Properties predicted by machine learning

C$_{12}$H$_{7}$Cl$_{2}$FO$_{6}$ in Pc; ML-r2SCAN+rVV10; density of states effective mass of holes: 8.9 m_e
NaTlTeO$_{4}$ in P31c; ML-r²SCAN; electron eff. mass (ab plane): 0.63 m_e